BaW3O10 (P21/c), As_W, growth conditions most conducive to defect formation by ML-r2SCAN with HSE06 band edges (remark: further charges may be stable) => formation energy for EF in the middle of the band gap 1.62 eV
CaLaAgSeS2 (Imm2), V_Se, growth conditions most conducive to defect formation by ML-r2SCAN with HSE06 band edges (remark: further charges may be stable) => formation energy for EF in the middle of the band gap 2.67 eV